These notes report only estimates from a machine-learned model of what the named methods would give, not calculations or measurements. Some random noise has been added.

The segregation energy (dopant energy at the best interface site minus that inside the semiconductor) obtained with estimated r2SCAN for an interstitial tantalum atom where alpha-FeSi2 meets Si(100) (remark: an idealized interface) is -1.9 eV.
With estimated r2SCAN, the minimum segregation energy (interface minus semiconductor interior, at the most favourable site) for substitutional tin at an interface site in the Cr3Si (A15)/Si(100) stack (remark: an idealized interface) is -0.5 eV.
The estimated r2SCAN segregation energy for selenium substituting for Si at an interface site in the Ta2B (relaxed from COD 1511330)/Si(100) stack (remark: an idealized interface) is -1.6 eV.
For a single ruthenium interstitial at the interface between Sc0.9Hf0.1O1.55 and Si(100) (remark: an idealized interface; a learned potential made the glass), the estimated r2SCAN bulk-to-interface segregation energy is -0.3 eV.
In estimated r2SCAN, the segregation energy (energy change on moving the dopant from inside the semiconductor to its most stable interface site) associated with NbAl3 on Si(100) with nitrogen on a host lattice site at the interface (remark: an idealized interface) is -1.9 eV.
In this work, the bulk-to-interface transfer energy (dopant energy at the best interface site minus that in the semiconductor) for an interface between Ta2B and Si(100) containing an extra nitrogen atom between lattice sites (remark: an idealized interface) at the estimated r2SCAN level is -1.24 eV.
For the niobium interstitial located at the Ge(100)/Al0.8Y0.2O1.5 boundary (remark: an idealized interface; a learned potential made the glass), we find the estimated r2SCAN interfacial segregation energy (energy at the preferred interface site, taking the semiconductor interior as zero) to be -2.8 eV.
Entry for the Ca5Ge3 (relaxed from COD 1525750)/Ge(100) heterointerface hosting the aluminum-on-Ge substitution (remark: an idealized interface): estimated r2SCAN best-site segregation energy = -0.77 eV.
